A fitted model's guesses for possibly hypothetical materials (not calculations)

Task: estimate the ML-DFT (r2SCAN) result for Ca2F7H4InO2 in C2221.
Answer: static permittivity 7.5

Q: What does ML-DFT (r2SCAN) give for BaBeO4Ti in C2?
A: The static permittivity is 11.3.

Q: What does ML-DFT (r2SCAN) give for Y3BiO7 in Cmcm?
A: The static permittivity is 24.2.

Task: estimate the ML-r²SCAN+rVV10 and HSE06 result for Br11Ge3NaPd in C2.
Answer: static permittivity 6.7

Q: What does ML-DFT (r2SCAN) give for Se4SnSrZn in Pnnm?
A: The static permittivity is 11.0.

Q: What does ML-DFT (r2SCAN) give for Ca2Se4Ti in Pnma?
A: The static permittivity is 9.2.

Task: estimate the ML-r²SCAN and HSE06 result for F8InNb in P-1.
Answer: static permittivity 6.54

Task: estimate the ML-DFT (r2SCAN) result for MgTi10NiO22 in P2/c.
Answer: static permittivity 34.4

Q: What does ML-r²SCAN+U, with HSE06's ε∞ give for CuO4S in Cmcm?
A: The static permittivity is 7.7.

Q: What does ML-hybrid DFT (HSE06) give for Bi2Ti3O9 in P63/m?
A: The static permittivity is 20.5.

Q: What does ML-DFT (r2SCAN) give for Cd2F6Mg in P21/c?
A: The static permittivity is 6.8.

Task: estimate the ML-r²SCAN+U and HSE06 result for Bi3InS2Se6Sn2 in Pc.
Answer: static permittivity 53.4